Machine-learning estimates, not calculations

We ran ML-predicted HSE06 on one Co atom in an interstitial position next to the Co_i defect in rutile GeO2 (remark: shallow levels aren't counted) and found that its +2/+1 transition level relative to the CBM (downward) is 0.21 eV.